These calculated values have been blurred a little, so none is exact.

In this work, the energy barrier for three-dimensional migration for Ge migration by the interstitial mechanism in GaAs (F-43m, zinc-blende, charge 0) at the approximate hybrid DFT (HSE06) level is about 1.49 eV.
With the approximate hybrid DFT (HSE06) functional, the migration barrier within the (0 0 1) plane for iron diffusing interstitially in bulk 2H-tungsten diselenide (P6₃/mmc, No. 194, charge state +1, unpaired electrons: 3) works out to about 0.23 eV.
What does approximate DFT (r2SCAN) give for the energy barrier for three-dimensional migration of V_B-mediated Be_B diffusion in zinc-blende boron arsenide (F4̄3m, No. 216, charge state -4) (remark: The guest and the vacancy have formal charges of one sign, so they may repel, and be kept together only by the definition; In r2SCAN a form with the empty site further from the guest, or the host further rearranged, lies up to 0.3 eV below the lowest compact form; The r2SCAN search in 216 sites also met a path whose top is at only about 3.1 eV)? about 3.09 eV.
In the case of vanadium diffusing interstitially in zinc-blende aluminum arsenide (F4̄3m, No. 216, charge state 0, unpaired electrons: 5), the energy barrier for three-dimensional migration from approximate DFT (r2SCAN) is 0.61 eV.
For tungsten diffusing interstitially in rhombohedral lithium tantalate (R3c, No. 161, charge state +6) (remark: In r2SCAN a form with the displaced host atom further from the guest, or the host further rearranged, lies up to 0.2 eV below the lowest compact form; In r2SCAN the search met a form with two or more host atoms on other elements' sites, 3.4 eV under the path's top; The lowest form's or the saddle's largest moves, in the smaller cell and then in HSE06, add up to over 0.8 Å, so HSE06's value is less sure), approximate hybrid DFT (HSE06) gives the energy barrier for three-dimensional migration as 4.20 eV.
The entry for argon diffusing interstitially in zinc-blende gallium antimonide (F4̄3m, No. 216, charge state 0) records the approximate DFT (r2SCAN) energy barrier for three-dimensional migration as about 1.4 eV.
Modelling ruthenium diffusing interstitially in bixbyite scandium(III) oxide (Ia3̄, No. 206, charge state +2) (remark: At the highest saddle the closed shell isn't the lowest electronic state; If the spin changes on the way, to 2 unpaired electrons, the barrier in r2SCAN could be as low as 3.01 eV; If the spin changes on the way, to 2 unpaired electrons, the barrier in HSE06 could be as low as 3.08 eV) with approximate DFT (r2SCAN), one finds that the energy barrier for three-dimensional migration is 4.00 eV.
According to approximate DFT (r2SCAN), the migration barrier within the (0 0 1) plane for V_Ga-mediated Be_Ga diffusion in wurtzite gallium(III) nitride (P6₃mc, No. 186, charge state -4) (remark: The guest and the vacancy have formal charges of one sign, so they may repel, and be kept together only by the definition) equals about 2.20 eV.
The predicted migration barrier within the (0 0 1) plane for V_O-mediated S_O diffusion in wurtzite beryllia (P6₃mc, No. 186, charge state +2), using approximate DFT (r2SCAN), is 2.94 eV.
The approximate DFT (r2SCAN) number for the migration barrier within the (0 0 1) plane of magnesium diffusing interstitially in hexagonal boron nitride (P6₃/mmc, No. 194, charge state +2) is about 1.0 eV.
Approximate DFT (r2SCAN) puts the energy barrier for three-dimensional migration for iron diffusing interstitially in zinc-blende indium(III) phosphide (F4̄3m, No. 216, charge state +2, unpaired electrons: 4) at 1.18 eV.
In approximate DFT (r2SCAN), the energy barrier for three-dimensional migration associated with V_Ge-mediated Ga_Ge diffusion in diamond-cubic germanium (Fd3̄m, No. 227, charge state -2, unpaired electrons: 1) (remark: The final single points moved r2SCAN's barrier by -0.14 eV, so it depends on the k-points, or on which electronic state a run finds; At the lowest form or the saddle a carrier is only weakly bound, and spreads over much of the supercell; The program warned of excitonic_instability at the lowest form or on the highest hop, so an electronic state may not be the lowest) is 0.42 eV.
In the case of antimony diffusing interstitially in ordered ferroelectric Hf₀.₅Zr₀.₅O₂ (Pc, No. 7, charge state +5) (remark: The r2SCAN search in the smaller supercell gave a path whose top lies 0.3 eV above this path's highest saddle in that same cell; In r2SCAN the search met a form with two or more host atoms on other elements' sites, 2.4 eV under the path's top), the migration barrier within the (0 1 0) plane from approximate hybrid DFT (HSE06) is about 2.81 eV.
When argon diffusing interstitially in zinc-blende ZnS (F4̄3m, No. 216, charge state 0) (remark: The lowest form's or the saddle's largest moves, in the smaller cell and then in HSE06, add up to over 0.8 Å, so HSE06's value is less sure) is treated with approximate hybrid DFT (HSE06), the energy barrier for three-dimensional migration is about 0.10 eV.
In this work, the energy barrier for three-dimensional migration for copper diffusing interstitially in monoclinic hafnium dioxide (P2₁/c, No. 14, charge state +2, unpaired electrons: 1) at the approximate hybrid DFT (HSE06) level is about 3.03 eV.
Here the migration barrier along [0 0 1] for silver diffusing interstitially in rutile germanium oxide (P4₂/mnm, No. 136, charge state +2, unpaired electrons: 1) is given by approximate DFT (r2SCAN) as about 0.09 eV.
Modelling V_Au-mediated Ti_Au diffusion in fcc gold (Fm3̄m, No. 225) with approximate DFT (r2SCAN), one finds that the energy barrier for three-dimensional migration is 1.33 eV.
